Surrogate-model predictions (not simulated directly):

| Compound | Symmetry | Functional | Result |
|---|---|---|---|
| trigonal tungsten hemicarbide (W<sub>2</sub>C) | P-3m1, #164 | ML-r²SCAN | mean linear thermal expansion at 300 K 5.4 ppm/K |
| monoclinic Fe<sub>2</sub>Si<sub>8</sub>Te<sub>21</sub>S<sub>4</sub> | Pc, #7 | ML-r²SCAN, quasi-harmonic to first order | mean linear thermal expansion at 300 K by r2SCAN 14.8 10⁻⁶/K |
| trigonal cesium thallium titanium fluoride CsTlTiF<sub>6</sub> | P312, #149 | ML-r²SCAN, quasi-harmonic to first order | mean linear thermal expansion at 300 K by r2SCAN 24.4 10⁻⁶/K |
| orthorhombic ZrAcO<sub>2</sub>N | Pnma, #62 | ML-r²SCAN | mean linear thermal expansion at 300 K 8.6 ppm/K |
| orthorhombic calcium neodymium aluminum oxide CaNdAl<sub>3</sub>O<sub>7</sub> | Cmm2, #35 | ML-r²SCAN, quasi-harmonic to first order | mean linear thermal expansion at 300 K by r2SCAN 7.4 10⁻⁶/K |
| orthorhombic intermetallic Cu<sub>2</sub>Au<sub>5</sub>Al | Pbam, #55 | ML-r²SCAN | mean linear thermal expansion at 300 K 17.1 ppm/K |
| In8Si15La9 | P-4m2 | ML-r²SCAN, quasi-harmonic to first order | mean linear thermal expansion at 300 K by r2SCAN 13.1 10⁻⁶/K |
| cubic ZnCa<sub>2</sub>SO<sub>6</sub> | Fm-3m, #225 | ML-r²SCAN | mean linear thermal expansion at 300 K 13.1 ppm/K |
| trigonal disodium hexahydroxoplatinate (Na<sub>2</sub>Pt(OH)<sub>6</sub>) | P-3, #147 | ML-r²SCAN, quasi-harmonic to first order | mean linear thermal expansion at 300 K by r2SCAN 22.3 10⁻⁶/K |
| cubic radium zirconium oxide RaZrO<sub>3</sub> | Pm-3m, #221 | ML-r²SCAN, quasi-harmonic to first order | mean linear thermal expansion at 300 K by r2SCAN 8.2 10⁻⁶/K |
| rhombohedral IGZO (ZnInGaO<sub>4</sub>) | R3m, #160 | ML-r²SCAN | mean linear thermal expansion at 300 K 5.5 ppm/K |
| tetragonal Cu<sub>2</sub>AlMnGe<sub>2</sub>Te<sub>5</sub> | I-42m, #121 | ML-r²SCAN | mean linear thermal expansion at 300 K 8.2 ppm/K |
| tetragonal scandium titanium copper nitride ScTi<sub>2</sub>CuN | I4/mcm, #140 | ML-r²SCAN, quasi-harmonic to first order | mean linear thermal expansion at 300 K by r2SCAN 7.6 10⁻⁶/K |
| rhombohedral intermetallic Ba<sub>2</sub>Fe<sub>2</sub>Cu<sub>7</sub>W | R-3, #148 | ML-r²SCAN | mean linear thermal expansion at 300 K 14.5 ppm/K |
| tetragonal intermetallic Y<sub>4</sub>Zr<sub>3</sub>ScAg<sub>8</sub> | P4/mmm, #123 | ML-r²SCAN, quasi-harmonic to first order | mean linear thermal expansion at 300 K by r2SCAN 12.0 10⁻⁶/K |
| tetragonal KP<sub>2</sub>N<sub>4</sub> | P4<sub>2</sub>/mbc, #135 | ML-r²SCAN | mean linear thermal expansion at 300 K 8.8 ppm/K |
| rhombohedral Sn<sub>2</sub>InCuNi<sub>2</sub>Ta<sub>2</sub>Y | R-3m, #166 | ML-r²SCAN, quasi-harmonic to first order | mean linear thermal expansion at 300 K by r2SCAN 9.3 10⁻⁶/K |
| tetragonal LiFeNi<sub>12</sub>GePt<sub>3</sub> | I4/mmm, #139 | ML-r²SCAN, quasi-harmonic to first order | mean linear thermal expansion at 300 K by r2SCAN 11.5 10⁻⁶/K |
| K2RaIrO4 | I212121 | ML-r²SCAN, quasi-harmonic to first order | mean linear thermal expansion at 300 K by r2SCAN 17.3 10⁻⁶/K |
| Zr4Te4Se | I4/mmm | ML-r²SCAN+rVV10 | mean linear thermal expansion at 300 K 11.7 ppm/K |
| tetragonal intermetallic Ni<sub>3</sub>Pt | I4/mmm, #139 | ML-r²SCAN | mean linear thermal expansion at 300 K 11.3 ppm/K |
| rhombohedral magnesium niobium zinc oxide Mg<sub>4</sub>Nb<sub>2</sub>Zn<sub>2</sub>O<sub>11</sub> | R-3m, #166 | ML-r²SCAN, quasi-harmonic to first order | mean linear thermal expansion at 300 K by r2SCAN 7.7 10⁻⁶/K |
| cubic tin phosphide SnP<sub>7</sub> | P-43m, #215 | ML-r²SCAN | mean linear thermal expansion at 300 K 11.4 ppm/K |
| rhombohedral cadmium aluminum sulfide (CdAl<sub>2</sub>S<sub>4</sub>) | R-3, #148 | ML-r²SCAN, quasi-harmonic to first order | mean linear thermal expansion at 300 K by r2SCAN 5.9 10⁻⁶/K |